triclinic K2Pr2Sn2Se3S3 (space group P-1, #2); ML-r2SCAN + spin-orbit coupling; energy separation of the spin-split conduction bands 0 meV
monoclinic FeSn2S4 (space group C2/m, #12); ML-DFT (r2SCAN); worst-axis resistivity scaling figure of merit ρ_0 × λ 216 ×10⁻¹⁶ Ω m²
orthorhombic Cs2KSbF6 (120) surface (space group Pmn2_1, #31), from the bulk band edges; ML-hybrid DFT (HSE06); CBM depth below vacuum 0.3 eV
tetragonal BaMg4Zn2 (space group P4_2/mnm, #136); ML-DFT (r2SCAN); 550 nm reflectance 73 %
MgO2 (space group Pbca); ML-DFT (r2SCAN); transverse sound velocity 5.0 km s⁻¹
Ba3InSb3 (space group Pnma); ML-r2SCAN + spin-orbit coupling; spin-splitting coefficient α_VB 0.000 eV Å
orthorhombic MgPdZn (space group Imma, #74); ML-DFT (r2SCAN); single-crystal elastic constant C12 59 GPa
orthorhombic CuAg2Zn3 (space group Cmmm, #65); ML-DFT (r2SCAN); largest principal plasma frequency 9.0 eV